Approximate values from a learned model:

| compound | functional | work of adhesion W_adh for rigid separation [J/m2] |
|---|---|---|
| monolayer WSSe (S side down)/V(110) | ML-r2SCAN+rVV10 | 1.90 |
| monolayer arsenene/Nb(110) | ML-r2SCAN+rVV10 | 2.81 |
| monolayer BiOBr on VS2 | ML-r2SCAN+rVV10 | 0.25 |
| monolayer ZrSe₂/TiN(100) | ML-r2SCAN+rVV10 | 1.00 |